Estimated by a model fitted to DFT

According to ML-predicted HSE06, the F-on-O substitution and Br on the O sublattice on neighbouring sites in monoclinic HfO2 (P21/c) has a binding energy (positive if they attract) (between neutral defects) of 1 eV.
According to estimated HSE06, Ta replacing a Zr atom beside a Cu_Zr substitution in monoclinic ZrO2 (P21/c) has an association energy for Cu_Zr(-2) + Ta_Zr(+1) → Cu_Zr–Ta_Zr(-1) of 0.6 eV.
At the ML-estimated HSE06 level, the Cd_In-W_In complex in bixbyite In2O3 (Ia-3) shows a neutral-state association energy of 3.24 eV.
At the surrogate r2SCAN level, the +2 state of substitutional Te on the O sublattice diffusing with a O vacancy in Y2O3 (bixbyite) shows a migration barrier of 2.21 eV.
At the surrogate HSE06 level, the Mg-on-Ge substitution directly beside Ag on the Ge sublattice in alpha-quartz GeO2 (P3121) (remark: shallow levels aren't counted) shows an energy of the -2/-3 transition below the conduction band bottom of 1.63 eV.
At the ML-HSE06 level, a complex of manganese replacing an aluminum atom and substitutional yttrium on the aluminum sublattice in wurtzite AlN (P63mc) (remark: shallow levels aren't counted) shows a thermodynamic 0/-1 level above the valence band of 2.44 eV.
According to ML-predicted HSE06, the W-on-Be substitution and substitutional Si on the Be site side by side in wurtzite BeO (remark: shallow levels aren't counted) has a ε(-2/-3) referenced to the valence band edge of 8.86 eV.
At the ML-HSE06 level, interstitial Cr next to interstitial H in cubic BAs (F-43m) shows a binding energy of the 0 complex of 1.56 eV.
At the ML-estimated HSE06 level, one S atom in place of a host N atom immediately neighbouring Se substituting for N in hexagonal GaN shows a fixed-charge binding energy (q = +2) of -0.46 eV.
At the ML-predicted r2SCAN level, vacancy-assisted I on N sites (with V_N) in the -1 charge state in BN (P63/mmc) (hexagonal) shows a migration barrier of 5.69 eV.
According to ML-predicted HSE06, Mg replacing a Zn atom next to an O interstitial in InGaZnO4 (P2/m) (an ordered alloy) (remark: shallow levels aren't counted) has a 0/-2 ionization level above the VBM of 2.69 eV.
At the surrogate HSE06 level, the Pd interstitial in the +1 charge state in Ge (diamond-cubic) shows a migration energy of 0.17 eV.
At the ML-HSE06 level, an As_S substitution paired with Mg replacing a W atom in bulk 2H-WS2 (remark: shallow levels aren't counted) shows an energy of the -2/-3 transition below the conduction band bottom of 0.18 eV.
At the ML-estimated HSE06 level, the Cl_i defect with the Ca_Zn substitutional defect as its nearest neighbour in zinc-blende ZnTe (remark: shallow levels aren't counted) shows a ε(+1/-1) referenced to the valence band edge of 0.53 eV.
At the ML-HSE06 level, one C atom in place of a host Si atom paired with As on the N sublattice at nearest-neighbour distance in β-Si3N4 (P63/m) (remark: shallow levels aren't counted) shows a ε(-1/-2) above the valence band maximum of 4.06 eV.
At the estimated HSE06 level, Sn at a Mo site next to a Ti atom occupying a Mo site in bulk 2H-MoS2 shows a binding energy of the pair in charge state 0 of 0.09 eV.
At the ML-estimated HSE06 level, Be on the Mg site paired with a F_O substitution in rock-salt MgO shows a complex binding energy with E_F at the conduction band's bottom of 1.23 eV.
At the estimated HSE06 level, Br substituting for O complexed with a vanadium interstitial defect in β-Ga2O3 (C2/m, monoclinic) shows a binding energy (positive if they attract) (Br_O(+1) + vanadium_i(0) → Br_O–vanadium_i(+1)) of 0.12 eV.
At the surrogate r2SCAN level, Hf on interstitial sites in the +1 charge state in SiC (3C) shows a kinetic barrier to long-range diffusion of 1.83 eV.
According to surrogate HSE06, one Si atom in place of a host Al atom directly beside Si substituting for O in θ-Al2O3 (C2/m) (remark: shallow levels aren't counted) has a position of the +3/+1 level above the VBM of 1.95 eV.
According to ML-estimated HSE06, a P atom occupying an O lattice site neighboring an interstitial vanadium atom in rutile stannic oxide (remark: shallow levels aren't counted) has a transition level below conduction band (+8/+6) of 2.27 eV.
According to surrogate HSE06, Be on the C site paired with Hf in place of one C atom in diamond has a complex binding energy for total charge +2 of 5.18 eV.
According to surrogate HSE06, Be on Ga's site next to N on P's site in zinc-blende GaP (F-43m) has a binding energy when E_F lies at the valence band's top of 0.06 eV.
According to ML-estimated HSE06, a complex of boron replacing a germanium atom and a sulfur atom occupying a silicon site in SiGe, ordered as zinc blende (the real alloy is random) (remark: shallow levels aren't counted) has an energy of the 0/-1 transition above the valence band top of 0.97 eV.
At the ML-estimated HSE06 level, Ga on Si's site next to Se on Si's site in diamond cubic Si (Fd-3m) (remark: shallow levels aren't counted) shows a position of the +1/0 level above the VBM of 0.97 eV.
At the estimated HSE06 level, an Al atom occupying a Hf site paired with a H interstitial in HfSiO4 (I41/amd) (remark: shallow levels aren't counted) shows a ε(0/-2) above the valence band maximum of 5.51 eV.
According to ML-HSE06, Sr on Si's site next to Zr on Si's site in alpha-quartz SiO2 (P3221) has an association energy for Sr_Si(-2) + Zr_Si(0) → Sr_Si–Zr_Si(-2) of 0.1 eV.
According to ML-estimated HSE06, a Cd atom occupying a Ga site paired with substitutional Zr on the Ga sublattice in ZB GaAs has a Fermi-level-dependent binding energy at the conduction band's bottom of 0.31 eV.
According to estimated HSE06, one Cl atom in an interstitial position as a nearest neighbour of Mn occupying one Cu site in cuprite Cu2O has a complex binding energy with E_F at the conduction band's bottom of 0.54 eV.
According to ML-HSE06, a complex of a Nb atom occupying an Al site and a Nb_Al substitution in zinc-blende AlAs (F-43m) has a complex binding energy with E_F at the conduction band's bottom of 0.5 eV.
According to ML-predicted HSE06, a Cr atom at an interstitial site beside Se substituting for O in wurtzite ZnO has a binding energy (attraction positive) for Se_O(0) + Cr_i(+2) → Se_O–Cr_i(+2) of 0.2 eV.
At the surrogate HSE06 level, a complex of interstitial Cr and one F atom in place of a host Te atom at nearest-neighbour separation in zinc-blende CdTe (remark: shallow levels aren't counted) shows a +1/0 thermodynamic level (from VBM) of 1.33 eV.